## single-layer ZrSe₃ in contact with Td-WTe₂
ML-r2SCAN+rVV10 with HSE06 band edges results
remark: this method failed a lab check
Schottky barrier to the conduction band: 0.39 eV

## monolayer WSe2 on NiTe2
ML-r2SCAN+rVV10 with HSE06 band edges results
remark: this method failed a lab check
Schottky barrier to the conduction band: 1.06 eV

## single-layer MoSi₂N₄ in contact with TaC(100)
ML-r2SCAN+rVV10 with HSE06 band edges results
remark: this method failed a lab check
Schottky barrier to the conduction band: 0.01 eV

## single-layer WSi₂N₄ in contact with As(0001)
ML-r2SCAN+rVV10 with HSE06 band edges results
remark: this method failed a lab check
Schottky barrier to the conduction band: 1.50 eV

## single-layer GaSe in contact with Pd(110)
ML-r2SCAN+rVV10 with HSE06 band edges results
remark: this method failed a lab check
Schottky barrier to the conduction band: 1.19 eV

## single-layer ZrSe₃ in contact with Cu₃Au(111)
ML-r2SCAN+rVV10 with HSE06 band edges results
remark: this method failed a lab check
Schottky barrier to the conduction band: 0.27 eV

## single-layer WSi₂N₄ in contact with In(101)
ML-r2SCAN+rVV10 with HSE06 band edges results
remark: this method failed a lab check
Schottky barrier to the conduction band: 0.76 eV

## monolayer PtTe2 on Pd(111)
ML-r2SCAN+rVV10 with HSE06 band edges results
remark: this method failed a lab check
Schottky barrier to the conduction band: 1.03 eV

## single-layer MoSi₂N₄ in contact with Cu(100)
ML-r2SCAN+rVV10 with HSE06 band edges results
remark: this method failed a lab check
Schottky barrier to the conduction band: 0.13 eV

## single-layer PtSe₂ in contact with Ru(0001)
ML-r2SCAN+rVV10 with HSE06 band edges results
remark: this method failed a lab check
Schottky barrier to the conduction band: 1.13 eV

## single-layer WS₂ in contact with NbS₂
ML-r2SCAN+rVV10 with HSE06 band edges results
remark: this method failed a lab check
Schottky barrier to the conduction band: 1.98 eV

## monolayer ZrSe2 on VTe2
ML-r2SCAN+rVV10 with HSE06 band edges results
remark: this method failed a lab check
Schottky barrier to the conduction band: 0.24 eV

## single-layer α-In₂Se₃ (tetrahedral In down) in contact with VTe₂
ML-r2SCAN+rVV10 with HSE06 band edges results
remark: this method failed a lab check
Schottky barrier to the conduction band: 0.87 eV

## monolayer MoSSe (Se side down) on NbSe2
ML-r2SCAN+rVV10 with HSE06 band edges results
remark: this method failed a lab check
Schottky barrier to the conduction band: 1.73 eV

## single-layer phosphorene in contact with Ru(0001)
ML-r2SCAN+rVV10 with HSE06 band edges results
remark: this method failed a lab check
Schottky barrier to the conduction band: 0.51 eV

## single-layer Bi₂Se₃ in contact with Pb(111)
ML-r2SCAN+rVV10 with HSE06 band edges results
remark: this method failed a lab check
Schottky barrier to the conduction band: -0.84 eV